Estimated by a model fitted to DFT

According to surrogate HSE06, the Ta_Zr substitutional defect directly beside Sr substituting for Zr in monoclinic ZrO2 (P21/c) (remark: shallow levels aren't counted) has a ε(+1/-1) above the valence band maximum of 1.09 eV. According to estimated HSE06, As in place of one Ga atom paired with an In_Ga substitution in zinc-blende GaAs (F-43m) (remark: shallow levels aren't counted) has a transition level above valence band (+2/+1) of 0.46 eV. At the estimated HSE06 level, Ag on Ge's site next to Zn on Ge's site in alpha-quartz GeO2 (P3121) (remark: shallow levels aren't counted) shows a -1/-2 ionization level above the VBM of 2.93 eV. At the ML-predicted HSE06 level, a complex of Zn substituting for Zr and a Co interstitial in HfZrO4 (Pc) (an ordered alloy) (remark: shallow levels aren't counted) shows a transition level above valence band (+4/+3) of 0.33 eV. At the estimated HSE06 level, Ag substituting for Al adjacent to Ta on the Al sublattice in wurtzite AlN (remark: shallow levels aren't counted) shows a thermodynamic +2/+1 level above the valence band of 0.28 eV. According to ML-estimated HSE06, the 1NN complex of La at a site normally held by Ga with a single I atom replacing O in β-Ga2O3 (remark: shallow levels aren't counted) has a ε(+3/+2) − E_V of 0.75 eV. According to ML-HSE06, a complex of Li substituting for Ga and Te on the P site in zinc-blende GaP (remark: shallow levels aren't counted) has a transition level above valence band (0/-1) of 0.26 eV. At the surrogate HSE06 level, C in place of one O atom paired with a N interstitial in wurtzite ZnO (remark: shallow levels aren't counted) shows a position of the +3/+2 level above the VBM of 1.18 eV. At the estimated HSE06 level, substitutional Mg on the B sublattice beside substitutional In on the B sublattice in h-BN (remark: shallow levels aren't counted) shows a ε(0/-1) referenced to the valence band edge of 2.46 eV. According to estimated HSE06, Al on O's site next to Zn on Al's site in alpha-Al2O3 (R-3c) (remark: shallow levels aren't counted) has a position of the +4/+2 level above the VBM of 2.78 eV. According to ML-predicted HSE06, the W-on-Ti substitution in the first coordination shell of Si on the Ti sublattice in rutile TiO2 (remark: shallow levels aren't counted) has a transition level above valence band (0/-1) of 3.34 eV. According to estimated HSE06, Cd on the Si sublattice and Sc at a site normally held by Si side by side in alpha-quartz SiO2 (remark: shallow levels aren't counted) has a -2/-3 thermodynamic level (from VBM) of 4.39 eV. According to estimated HSE06, the Cu_i defect directly beside substitutional La on the Zn site in zinc-blende ZnSe (F-43m) (remark: shallow levels aren't counted) has a +2/0 level relative to the VBM of 1.89 eV. According to estimated HSE06, Nb on Si's site next to O on N's site in β-Si3N4 (remark: shallow levels aren't counted) has a transition level for +1/0 relative to the VBM of 3.02 eV. At the ML-estimated HSE06 level, K on the Mg sublattice in the first coordination shell of the Hf_Mg substitutional defect in rock-salt MgO (remark: shallow levels aren't counted) shows a transition level above valence band (0/-1) of 6.1 eV. At the surrogate HSE06 level, a Nb atom occupying a Hf site next to Ti substituting for Hf in monoclinic HfO2 (remark: shallow levels aren't counted) shows a transition level above valence band (0/-1) of 4 eV. According to estimated HSE06, a complex of a V_S vacancy and an extra, interstitial W atom in bulk 2H-WS2 (remark: shallow levels aren't counted) has a transition level above valence band (+1/0) of 0.74 eV. At the ML-estimated HSE06 level, a single Si vacancy as a nearest neighbour of the Mn_i defect in 4H-SiC (remark: shallow levels aren't counted) shows a transition level above valence band (+2/+1) of 0.47 eV. According to surrogate HSE06, arsenic replacing a gallium atom next to a lithium atom at an interstitial site in alpha-GaN (remark: shallow levels aren't counted) has a transition level above valence band (+3/+1) of 1.85 eV. At the ML-estimated HSE06 level, substitutional O on the F site and the N_i defect on neighbouring sites in CaF2 (Fm-3m) (remark: shallow levels aren't counted) shows a +2/+1 ionization level above the VBM of 2.42 eV. At the surrogate HSE06 level, Be on the In site paired with Ca at an In site in bixbyite In2O3 (remark: shallow levels aren't counted) shows a +1/0 charge-state transition energy above the VBM of 0.75 eV. According to ML-HSE06, Li on Be's site next to interstitial F in bromellite (BeO) (remark: shallow levels aren't counted) has a E(0/-1) − E_VBM of 2.17 eV. According to estimated HSE06, a Be_Si substitution beside silver substituting for silicon in diamond cubic Si (Fd-3m) (remark: shallow levels aren't counted) has a -1/-2 charge-state transition energy above the VBM of 0.96 eV. According to ML-estimated HSE06, F substituting for O with Se substituting for O as its nearest neighbour in rutile SnO2 (remark: shallow levels aren't counted) has an energy of the +5/+3 transition above the valence band top of 0.23 eV. According to ML-estimated HSE06, a nearest-neighbor pair of an extra, interstitial Cr atom and substitutional F on the O sublattice in hexagonal La2O3 (P-3m1) (remark: shallow levels aren't counted) has a thermodynamic charge transition level (+5/+4) from the valence band of 1.22 eV. According to ML-predicted HSE06, chlorine substituting for oxygen paired with silicon substituting for oxygen in cuprite Cu2O (remark: shallow levels aren't counted) has a location of ε(+1/-1) above the valence band edge of 1.3 eV. At the ML-estimated HSE06 level, the Ga_P-Mg_In complex in zinc-blende InP (remark: shallow levels aren't counted) shows a -1/-2 level relative to the VBM of 1.29 eV. According to ML-HSE06, Ba on Al's site next to interstitial N in zinc-blende AlAs (remark: shallow levels aren't counted) has a 0/-1 level relative to the VBM of 1.16 eV. At the estimated HSE06 level, Zn at a site normally held by Si adjacent to a vacancy on the Si sublattice in SiGe, ordered as zinc blende (the real alloy is random) (remark: shallow levels aren't counted) shows a transition level for 0/-1 relative to the VBM of 0.31 eV. According to surrogate HSE06, a complex of Mg substituting for Si and S in place of one O atom in Si2N2O (Cmc21) (remark: shallow levels aren't counted) has a +1/0 level relative to the VBM of 1.72 eV. At the estimated HSE06 level, a complex of C at a Se site and a Na_W substitution in 2H-WSe2 (remark: shallow levels aren't counted) shows a transition level above valence band (+1/0) of 0.08 eV. According to ML-HSE06, substitutional Te on the O sublattice paired with a Zr atom occupying a Sc site in cubic Sc2O3 (remark: shallow levels aren't counted) has a ε(+5/+3) above the valence band maximum of 0.7 eV.